Approximate values: calculated results with some random noise added.

Question: For Ga on Al's site next to Sc on Al's site in wurtzite AlN (P63mc), what is the Eb for neutral pair from neutral constituents (energy cost of separating the pair) in approximate HSE? Answer: about -0.26 eV.
The Eb for neutral pair from neutral constituents (energy cost of separating the pair) obtained with approximate HSE for a pair made of a native nitrogen interstitial and zirconium substituting for aluminum in aluminium nitride (AlN) is 3.71 eV.
The predicted Eb for neutral pair from neutral constituents (energy cost of separating the pair) for a pair made of a silicon vacancy defect and an oxygen vacancy defect in hafnon (hafnium orthosilicate) (remark: v_O–v_Si can rearrange into a lower defect; v_Si(0) can rearrange into a lower defect; v_Si can rearrange into a lower defect), using approximate HSE, is about 6.33 eV.
Turning to a pair made of scandium substituting for gallium and calcium substituting for gallium in gallium(III) nitride (GaN), the approximate HSE Eb for neutral pair from neutral constituents (energy cost of separating the pair) amounts to 1.3 eV.
What does approximate HSE give for the Eb for neutral pair from neutral constituents (energy cost of separating the pair) of a pair made of an aluminum vacancy defect and oxygen substituting for arsenic in aluminium arsenide (AlAs) (remark: v_Al can rearrange into a lower defect)? about 3.07 eV.
